At the ML-DFT (r2SCAN) level, CoCrAs₂ (space group I4mm, No. 107) shows a magnitude of the spin polarization at the Fermi level of 7.2 %.